Q: What does ML-r2SCAN+rVV10 give for 1L arsenene in contact with Au(111)?
A: The unrelaxed work of adhesion is 0.8 J m⁻².